Surrogate-model predictions

Task: estimate the surrogate HSE06 result for Nb at a site normally held by Al next to the Cu interstitial in alpha-Al2O3 (space group R-3c).
Answer: neutral binding energy 2.15 eV

Q: What does estimated HSE06 give for Li on Ga's site next to interstitial H in zinc-blende GaP (space group F-43m)?
A: The neutral-state association energy is 2.84 eV.